Surrogate-model predictions

At the estimated HSE06 level, Y on Hf's site next to interstitial Li in monoclinic HfO2 (space group P21/c) shows a complex binding energy (Fermi level at the host's own trapped hole's level, positive means attraction) of -0.01 eV.